Machine-learning estimates, not calculations

Calculations on a film of cubic LaZn(110) on cubic HfPdSn(110) with surrogate r2SCAN+rVV10 (remark: this method failed a lab check: work of separation) yield an ideal work of separation (W$_{sep}$) of 2.63 J/m^2.
Calculations on V(110) on top of WSi-ended W$_5$Si$_3$(110) with surrogate r2SCAN+rVV10 (remark: this method has passed no lab check, and failed one on pairs that react) yield a separation work of 5.37 J/m^2.
Calculations on a film of cubic YH$_2$(111) on AuCu3-type TmIn$_3$(110) with surrogate r2SCAN+rVV10 yield an ideal work of separation (W$_{sep}$) of 1.48 J/m^2.
With surrogate r2SCAN+rVV10, we obtain for Pnma PdSi(011) on Pm-3m ScAl3(100) an ideal work of separation (W$_{sep}$) of 2.42 J/m^2.